Surrogate-model predictions

[surrogate r²SCAN+rVV10] Fd-3m LuRh2(100) on P63mc CdSe(11-20) (remark: this method failed a lab check: work of separation): work of separation W_sep = 2.05 J m-2
[surrogate r²SCAN+rVV10] cubic YIr2(100) on an orthorhombic InI(010) substrate (remark: this method failed a lab check: work of separation): work of separation W_sep = 2.04 J m-2
[surrogate r²SCAN+rVV10] bct Pa(110) on a rhombohedral Ti5Al2C3(0001) substrate: work of separation W_sep = 3.54 J m-2
[surrogate r²SCAN+rVV10] WC-type MoP(10-10) on a monoclinic Y2Si2O7(110) substrate (remark: this method failed a lab check: work of separation): work of separation W_sep = 0.69 J m-2
[surrogate r²SCAN+rVV10] cubic Ti2C(100) on a PbFCl-type BaHBr(001) substrate (remark: this method failed a lab check: work of separation): work of separation W_sep = 0.53 J m-2
[surrogate r²SCAN+rVV10] Au(001)/NiSi2(110) stack (remark: this method has passed no lab check, and failed one on pairs that react): work of separation W_sep = 2.46 J m-2
[surrogate r²SCAN+rVV10] Fm-3m Al(111) on Fm-3m Au(111): work of separation W_sep = 2.78 J m-2
[surrogate r²SCAN+rVV10] Na(110)/LiGaO2(010) stack (remark: this method failed a lab check: a work of adhesion's change between two substrates): work of separation W_sep = 0.93 J m-2